Mg2SnGeP4 (I-4, tetragonal) by ML-r²SCAN → vibrational Helmholtz energy A_vib at 200 K 29 meV per atom
CaOF (C2/m) by ML-r2SCAN+U → vibrational Helmholtz energy A_vib at 200 K 45 meV per atom
Ba10SnGeTe12 (C2/m, monoclinic) by ML-r2SCAN+rVV10 → vibrational Helmholtz energy A_vib at 200 K -32 meV per atom
Li13I17 (C2) by ML-r2SCAN+rVV10 → vibrational Helmholtz energy A_vib at 200 K -15 meV per atom
CsHfS3 (C2/c, monoclinic) by ML-r2SCAN+rVV10 → vibrational Helmholtz energy A_vib at 200 K 4 meV per atom
ZrNb2V2O6 (Cmcm, orthorhombic) by ML-r2SCAN+U → vibrational Helmholtz energy A_vib at 200 K 58 meV per atom
K2VS2F (P2/m, monoclinic) by ML-r²SCAN → vibrational Helmholtz energy A_vib at 200 K 13 meV per atom
Rb2PaF7 (C2/c, monoclinic) by ML-r²SCAN → vibrational Helmholtz energy A_vib at 200 K 17 meV per atom
Ti3Ge (I-4, tetragonal) by ML-r²SCAN → vibrational Helmholtz energy A_vib at 200 K 21 meV per atom
Ba2Cd5Sn3Se12S18 (Pm, monoclinic) by ML-r2SCAN+rVV10 → vibrational Helmholtz energy A_vib at 200 K 3 meV per atom
YBi2GaO6 (P21/c, monoclinic) by ML-r²SCAN → vibrational Helmholtz energy A_vib at 200 K 37 meV per atom
LaNd3S6 (P21/m, monoclinic) by ML-r²SCAN → vibrational Helmholtz energy A_vib at 200 K 10 meV per atom
Ba4SrS5 (R-3m, rhombohedral) by ML-r2SCAN+rVV10 → vibrational Helmholtz energy A_vib at 200 K -2 meV per atom
Mn2P4Se7S7 (I41/a, tetragonal) by ML-r2SCAN+U → vibrational Helmholtz energy A_vib at 200 K 17 meV per atom
YSc4As5 (Immm, orthorhombic) by ML-r2SCAN+rVV10 → vibrational Helmholtz energy A_vib at 200 K 14 meV per atom
UV2As2Br2O12 (Pnma) by ML-r²SCAN → vibrational Helmholtz energy A_vib at 200 K 55 meV per atom